Values estimated by a neural network (not simulated directly).

[ML-TASK] CuMgZn2MnO5 (space group R3m): estimated band gap Eg = 0.50 eV
[ML-r²SCAN] SnBrF (space group Pna21), (010) surface: surface energy per unit area = 0.08 J/m2
[ML-r²SCAN] W3Hf–a-HfO2 interface, with 2 O/nm² at the interface (remark: a learned potential made the glass): unrelaxed work of adhesion = 3.60 J/m2
[ML-r2SCAN+D4] Ge3As2S6 (space group R-3m), (0001) surface: ionization potential = 5.33 eV